compound  symmetry  method  energy difference from the first conduction band to the next with the same spin [eV]
tetragonal O6PtRuSn  P4_2nm  ML-r2SCAN meta-GGA  0.03